Estimated by a model fitted to DFT

## ZnTe in F-43m, 1NN complex of a single O atom replacing Te with one Mo atom in place of a host Zn atom
surrogate HSE06 results
binding energy for Mo_Zn(-1) + O_Te(0) → Mo_Zn–O_Te(-1): 0.38 eV

## rock-salt MgO, Te occupying one O site in the first coordination shell of As at a site normally held by Mg
estimated HSE06 results
binding energy with pair and constituents neutral: 1.29 eV

## hafnon, HfSiO4, complex of lanthanum at a hafnium site and a W_Hf substitution
surrogate HSE06 results
energy lowering upon pairing, La_Hf(-1) + W_Hf(-3) → La_Hf–W_Hf(-4): -0.64 eV

## wurtzite ZnO, Fe_i interstitial beside sulfur at an oxygen site
ML-estimated HSE06 results
binding energy (attraction positive) for S_O(0) + Fe_i(+3) → S_O–Fe_i(+3): 0.14 eV

## 4H-SiC in P63mc, H_i-Mn_i pair
surrogate HSE06 results
fixed-charge binding energy (q = +1): 1.89 eV

## m-HfO2, La on Hf's site next to interstitial N
surrogate HSE06 results
binding energy (positive if they attract) (La_Hf(-1) + N_i(+2) → La_Hf–N_i(+1)): 0.92 eV

## beta-Si3N4 in P63/m, complex of a Sb_Si substitution and substitutional tin on the silicon sublattice
ML-HSE06 results
binding energy associated with Sb_Si(-1) + Sn_Si(-2) → Sb_Si–Sn_Si(-3): -0.36 eV

## wurtzite GaN in P63mc, silicon substituting for gallium next to an iron atom at an interstitial site
surrogate HSE06 results
pair binding energy (Si_Ga(+1) + Fe_i(+2) → Si_Ga–Fe_i(+3)): -1 eV

## anatase TiO2, C_Ti-Si_O pair
ML-estimated HSE06 results
binding energy (positive if they attract) (C_Ti(0) + Si_O(+6) → C_Ti–Si_O(+6)): 2.52 eV

## bixbyite Sc2O3, nearest-neighbor pair of a F interstitial and substitutional W on the Sc sublattice
estimated HSE06 results
charge-conserving binding energy for W_Sc(+3) + F_i(-1) → W_Sc–F_i(+2): 1.04 eV

## HfZrO4 in Pc, complex of substitutional Sc on the Zr site and the O monovacancy at nearest-neighbour separation, an ordered alloy
surrogate HSE06 results
binding energy with the Fermi level at the host's own trapped hole's level: 0.35 eV

## zinc-blende GaAs, interstitial Cu next to interstitial Na
ML-HSE06 results
reaction energy gain for Cu_i(+1) + Na_i(+1) → Cu_i–Na_i(+2): -0.13 eV

## bulk 2H-WS2, K interstitial adjacent to Mo occupying one W site
ML-predicted HSE06 results
complex binding energy for total charge +1: -0.07 eV

## wurtzite BeO, nearest-neighbour configuration of one Sc atom in place of a host Be atom and an extra K atom between lattice sites
ML-HSE06 results
binding energy of the 0 complex: 1.79 eV

## antiferrodistortive SrTiO3, nearest-neighbor pair of Zn in place of one Sr atom and a Sc atom occupying a Sr site
estimated HSE06 results
complex binding energy, Sc_Sr(+1) + Zn_Sr(0) → Sc_Sr–Zn_Sr(+1): 0.05 eV

## β-Ga2O3, Mo on Ga's site next to Mo on Ga's site
ML-HSE06 results
binding energy associated with Mo_Ga(+2) + Mo_Ga(+2) → Mo_Ga–Mo_Ga(+4): -1.2 eV

## bulk hexagonal BN, silicon on the nitrogen site paired with a cobalt interstitial
estimated HSE06 results
stabilization energy of the pair in Si_N(-1) + Co_i(0) → Si_N–Co_i(-1): 1.18 eV

## hexagonal La2O3 in P-3m1, complex of a Ga_O substitution and substitutional zinc on the lanthanum sublattice
ML-predicted HSE06 results
fixed-charge binding energy (q = -4): 0.99 eV

## zinc-blende SiGe in F-43m, B on Ge's site next to S on Si's site, an ordered alloy
ML-estimated HSE06 results
neutral complex dissociation energy: 1.16 eV

## baddeleyite (ZrO2), nearest-neighbour pair of a single Sc atom replacing Zr and Cu occupying one Zr site
ML-predicted HSE06 results
association energy for Cu_Zr(-2) + Sc_Zr(-1) → Cu_Zr–Sc_Zr(-3): -0.14 eV

## α-quartz SiO2, As at a site normally held by O paired with the Y-on-Si substitution at nearest-neighbour distance
surrogate HSE06 results
binding energy evaluated at the valence band's top: 5.28 eV

## bixbyite In2O3 in Ia-3, Sc on In's site next to interstitial Be
surrogate HSE06 results
binding energy for Sc_In(0) + Be_i(+2) → Sc_In–Be_i(+2): 0.24 eV

## rutile GeO2, nearest-neighbour pair of a vacancy on the Ge sublattice and the Ca-on-Ge substitution
ML-predicted HSE06 results
stabilization energy of the pair in Ca_Ge(-2) + v_Ge(-3) → Ca_Ge–v_Ge(-5): -0.82 eV

## fluorite CeO2, Cl_O-V_O pair
estimated HSE06 results
energy released by the reaction Cl_O(+3) + v_O(+2) → Cl_O–v_O(+5): -0.21 eV

## Ge-I, single Zn atom replacing Ge immediately neighbouring K at an interstitial site
ML-HSE06 results
E_B (neutral): 1.46 eV

## cubic diamond (C), As on the C sublattice as a nearest neighbour of the Mn_i defect
ML-predicted HSE06 results
binding energy (positive if they attract) (between neutral defects): 2.45 eV

## diamond cubic Si in Fd-3m, Te on Si's site next to interstitial Na
ML-estimated HSE06 results
pair binding energy (Te_Si(+2) + Na_i(+1) → Te_Si–Na_i(+3)): -0.74 eV

## InGaZnO4 in P2/m, Al_Zn-Ge_In pair, an ordered alloy
estimated HSE06 results
charge-neutral pair binding energy: -0.31 eV

## wurtzite AlN, nearest-neighbor pair of Mn replacing an Al atom and substitutional Ge on the Al sublattice
ML-predicted HSE06 results
fixed-charge binding energy for Ge_Al(+1) + Mn_Al(+1) → Ge_Al–Mn_Al(+2): -0.46 eV

## CuAu-type InGaAs2, substitutional Cl on the As site as a nearest neighbour of substitutional B on the In site, an ordered alloy
ML-HSE06 results
binding energy (positive if they attract) (B_In(0) + Cl_As(0) → B_In–Cl_As(0)): 0.32 eV

## theta-Al2O3 in C2/m, Ge on Al's site next to Nb on Al's site
ML-predicted HSE06 results
binding energy associated with Ge_Al(+1) + Nb_Al(+2) → Ge_Al–Nb_Al(+3): -0.96 eV

## 2H-MoS2, interstitial vanadium atom next to a substitutional F impurity at the S site
estimated HSE06 results
binding energy (Fermi level at the valence band maximum, positive = bound): -0.09 eV